Properties predicted by machine learning for possibly hypothetical materials (not first-principles results).

ML-r2SCAN+rVV10 with HSE06 band edges run on SrZn₂P₂ (0001) on a Si (110) substrate, fit 2 finished: VBO (film relative to the substrate) = -0.1 eV
ML-r2SCAN+rVV10 with HSE06 band edges run on SrTiO₃ (100) on a rhombohedral Al₂O₃ (0001) substrate finished: VBO (film relative to the substrate) = 0.7 eV
ML-r2SCAN+rVV10 with HSE06 band edges run on Pb₂OClF (111) on a cubic GeTe (100) substrate finished: VBO (film relative to the substrate) = -2.8 eV
ML-r2SCAN+rVV10 with HSE06 band edges run on R-3 CaSnF6(01-12) on R-3m Cs2O(10-14) finished: VBO (film relative to the substrate) = -6.8 eV
ML-r2SCAN+rVV10 with HSE06 band edges run on R-3m KDyS2(0001) on R-3m RbDyS2(0001) (remark: 4f levels left out) finished: VBO (film relative to the substrate) = 0.1 eV
ML-r2SCAN+rVV10 with HSE06 band edges run on P63/mmc K3As(0001) on P63/mmc MoSe2(0001) finished: VBO (film relative to the substrate) = 0.8 eV
ML-r2SCAN+rVV10 with HSE06 band edges run on V₂MoO₈ (010) on an InS (100) substrate finished: VBO (film relative to the substrate) = -1.0 eV
ML-r2SCAN+rVV10 with HSE06 band edges run on Cu₃VS₄ (100) on a rhombohedral Ga₂O₃ (0001) substrate finished: VBO (film relative to the substrate) = 1.5 eV
ML-r2SCAN+rVV10 with HSE06 band edges run on GaAs (110) on a MgSe₂ (100) substrate finished: VBO (film relative to the substrate) = 0.8 eV
ML-r2SCAN+rVV10 with HSE06 band edges run on Ag₂SeO₄ (001) on a GeAsSe (001) substrate finished: VBO (film relative to the substrate) = -0.3 eV
ML-r2SCAN+rVV10 with HSE06 band edges run on NaMgF₃ (001) on a ScAuSn (110) substrate finished: VBO (film relative to the substrate) = -7.1 eV
ML-r2SCAN+rVV10 with HSE06 band edges run on GeS₂ (001) on a BaS₃ (100) substrate finished: VBO (film relative to the substrate) = -1.3 eV
ML-r2SCAN+rVV10 with HSE06 band edges run on Sb₂S₃ (100) on a NaBr (100) substrate, fit 2 finished: VBO (film relative to the substrate) = 1.1 eV
ML-r2SCAN+rVV10 with HSE06 band edges run on PtO₂ (110) on a ZnSnAs₂ (110) substrate finished: VBO (film relative to the substrate) = -0.8 eV
ML-r2SCAN+rVV10 with HSE06 band edges run on AlSb (110) on a CdTe (110) substrate finished: VBO (film relative to the substrate) = 0.5 eV
ML-r2SCAN+rVV10 with HSE06 band edges run on AgI (110) on a Si (111) substrate, fit 4 finished: VBO (film relative to the substrate) = -0.9 eV
ML-r2SCAN+rVV10 with HSE06 band edges run on Fd-3m Si(100) on Pm-3m KHgF3(100) finished: VBO (film relative to the substrate) = 1.6 eV
ML-r2SCAN+rVV10 with HSE06 band edges run on B₆As (0001) on a rhombohedral InSe (0001) substrate finished: VBO (film relative to the substrate) = -1.6 eV
ML-r2SCAN+rVV10 with HSE06 band edges run on Ca₂Nb₂O₇ (110) on a HfSe₃ (001) substrate finished: VBO (film relative to the substrate) = -0.2 eV
ML-r2SCAN+rVV10 with HSE06 band edges run on Ca₂Ta₂O₇ (110) on a LiBr (110) substrate finished: VBO (film relative to the substrate) = 0.5 eV
ML-r2SCAN+rVV10 with HSE06 band edges run on NaInS₂ (10-11) on a Si₂N₂O (110) substrate finished: VBO (film relative to the substrate) = 0.4 eV
ML-r2SCAN+rVV10 with HSE06 band edges run on Fm-3m GeTe(100) on F-43m GaSb(110) finished: VBO (film relative to the substrate) = 0.1 eV
ML-r2SCAN+rVV10 with HSE06 band edges run on Pm-3m KMgF3(100) on Pm-3m SrZrO3(100), fit 4 finished: VBO (film relative to the substrate) = -3.6 eV
ML-r2SCAN+rVV10 with HSE06 band edges run on Rb₂Se (111) on a t-HfO₂ (100) substrate, fit 3 finished: VBO (film relative to the substrate) = 1.8 eV